Estimates from a network trained on simulations for possibly hypothetical materials (not calculations).

## NaTl5Pb5 [Cm], Pb and Tl on each other's sites, charge: 0
ML-r²SCAN results
E_f (close antisite pair): -0.1 eV

## In9Ga9Cu2Sn2 [P21/c], In and Cu on each other's sites, charge: 0
ML-r²SCAN results
E_f (close antisite pair): 0.7 eV

## LaTb₇O₁₂ [No. 15], La/Tb site exchange, charge: 0
ML-r²SCAN results
E_f (close antisite pair): -0.1 eV

## Bi₂Al₄O₉ [No. 55], Bi/Al site exchange, charge: 0
ML-r²SCAN results
E_f (close antisite pair): 3.5 eV

## Ti₂VO₄ [No. 74], Ti/V site exchange, charge: 0
ML-r2SCAN+U results
E_f (close antisite pair): 0.2 eV

## Ba₂FeCrO₅ [No. 194], Cr/Fe site exchange, charge: 0
ML-r2SCAN+U results
E_f (close antisite pair): 1.0 eV

## C8H11BO4 [P-1], C and H on each other's sites, charge: 0
ML-r²SCAN results
E_f (close antisite pair): 1.1 eV

## La₅P₄S [No. 71], La/P site exchange, charge: 0
ML-r2SCAN+rVV10 results
E_f (close antisite pair): 6.9 eV

## Ba₃SrSn₂ [No. 72], Ba/Sr site exchange, charge: 0
ML-r²SCAN results
E_f (close antisite pair): 0.0 eV

## LaCu₂Ge₂ [No. 139], Cu/Ge site exchange, charge: 0
ML-r²SCAN results
E_f (close antisite pair): 1.4 eV

## V₃Mn₈Ga [No. 156], V/Ga site exchange, charge: 0
ML-r²SCAN results
E_f (close antisite pair): 0.3 eV

## Ti₈GaSi₃Tc₄Ni₂Pt₆ [No. 164], Ga/Ni site exchange, charge: 0
ML-r²SCAN results
E_f (close antisite pair): 0.6 eV

## YCuSnS₃ [No. 11], Cu/Y site exchange, charge: 0
ML-r2SCAN+rVV10 results
E_f (close antisite pair): 1.9 eV

## KCrHfS₄ [No. 10], Hf/K site exchange, charge: 0
ML-r2SCAN+rVV10 results
E_f (close antisite pair): 3.6 eV

## Au₂TlBi₂ [No. 129], Tl/Au site exchange, charge: 0
ML-r2SCAN+rVV10 results
E_f (close antisite pair): 0.9 eV

## GdTaB4 [Pbam], Ta and Gd on each other's sites, charge: 0
ML-r²SCAN results
E_f (close antisite pair): 3.7 eV

## NbSiH [No. 129], H/Si site exchange, charge: 0
ML-r²SCAN results
E_f (close antisite pair): 2.3 eV

## LaHfIr2Ga2 [P-3m1], La and Hf on each other's sites, charge: 0
ML-r²SCAN results
E_f (close antisite pair): 1.4 eV

## K₆ZrO₄(SO₄) [No. 141], K/Zr site exchange, charge: 0
ML-r²SCAN results
E_f (close antisite pair): 3.2 eV

## LiSnGaO₄ [No. 2], Sn/Li site exchange, charge: 0
ML-r²SCAN results
E_f (close antisite pair): 1.9 eV

## LaAg₂ [No. 227], Ag/La site exchange, charge: 0
ML-r²SCAN results
E_f (close antisite pair): 1.7 eV

## La₄Co₃O₁₀ [No. 14], O/La site exchange, charge: 0
ML-r²SCAN results
E_f (close antisite pair): 7.9 eV

## GaAl3P4 [P-43m], Al and Ga on each other's sites, charge: 0
ML-r2SCAN+rVV10 results
E_f (close antisite pair): -0.1 eV

## Fe₃Ga₂Si₄ [No. 63], Ga/Si site exchange, charge: 0
ML-r²SCAN results
E_f (close antisite pair): 0.1 eV